Estimates, from a fitted model

Does anyone have the ML-estimated low-frequency dielectric constant of FeN<sub>3</sub> handy?
It's 12.2.